formula, space group, system, method, remark, result
Y2Sc4WN8, "C2/m, No. 12", Hf incorporated on the Y sublattice, ML-r²SCAN with HSE06 band edges, further charges may be stable, (+/0) level relative to the valence band maximum 1.2 eV
Rb3Y(BO3)2, "P-3m1, No. 164", -, ML-r²SCAN+rVV10, -, compression modulus 63 GPa
Nb3Te4, "I4/mmm, No. 139", -, "ML-r²SCAN, quasi-harmonic to first order", -, average linear CTE at room temperature (r2SCAN) 12 10⁻⁶/K
I4mm Pb2ZrTiO6(110) [perovskite (100)] on Pnma BaCeO3(010), -, -, ML-r²SCAN+rVV10, this method failed a lab check, ideal work of separation (W_sep) 2.5 J/m²
TiGeO4, "Cmcm, No. 63", -, "ML-r²SCAN, quasi-harmonic to first order", -, average linear CTE at room temperature (r2SCAN) 7 10⁻⁶/K
ErBiCl6, Amm2, -, ML-r²SCAN, -, shear modulus μ 13 GPa
SrZnS2, P21/c, -, ML-r²SCAN, -, ε_inf 5.0
AlGaN2(10-10) covered by YRh2, -, -, ML-r²SCAN with HSE06 band edges, this method failed a lab check, n-type SBH 2.3 eV